ML-r²SCAN+rVV10 predicts that Al$_2$GeAs$_2$ in R3m has an energy of formation of -0.43 eV per atom. ML-r²SCAN+rVV10 gives Rb$_8$Tl$_3$InBr$_{20}$ in C2/c a mean electron mass of 0.66 electron masses. ML-r²SCAN+rVV10 with HSE06 band edges gives 1L phosphorene supported on Re(0001) (remark: this method failed a lab check) an electron barrier of 0.54 eV. ML-HSE06 predicts that KTaTeO$_6$ in P$\bar{3}$1c has a predicted band gap of 4.14 eV. ML-r2SCAN gives neutral Vac$_\text{Pd}$ in WPdPt in Imm2 (Pd-rich conditions) a defect formation energy of 2.20 eV. ML-r²SCAN, quasi-harmonic to first order gives C$_{14}$H$_{26}$N$_4$O$_{10}$ in P$\bar{1}$ a mean linear thermal expansion at 300 K by r2SCAN of 19.6 10⁻⁶/K. ML-r2SCAN gives amorphous La58Mg24Ti9Y9 oxide (remark: a learned potential made the glass) a static dielectric constant of 22.6. ML-r2SCAN gives a (30$\bar{2}$)-oriented surface of VSb(SeO$_3$)$_4$ in P2$_1$/c a surface energy of 0.51 J/m².